{"compound": "HfMnBi2S6", "space_group": "Pmn2_1, orthorhombic", "method": "ML-r2SCAN+rVV10", "mean electron effective mass [electron masses]": 0.65}
{"compound": "In4CuMn", "space_group": "I4/mcm, tetragonal", "method": "ML-r2SCAN", "plasma frequency [eV]": 4.32}